# Predictions of a model fitted to DFT for real and hypothetical materials (not first-principles results)

We ran ML-r²SCAN on FeNi12Ge3 (P4/mmm) and found that its largest atomic magnetic moment is 3.25 μ_B.
We ran ML-r²SCAN on Ca2Pt4Sb3P (P-4m2) and found that its energy of the lowest-lying plasmon is 14.8 eV.
When Cs2RbK3I6 (P-4) is calculated with ML-r2SCAN+rVV10, the Debye temperature θ_D from the average phonon frequency is 132 K.
When GdHgO2 (P63/mmc) is calculated with ML-r²SCAN, the arithmetic mean of the phonon frequencies is 245 cm⁻¹.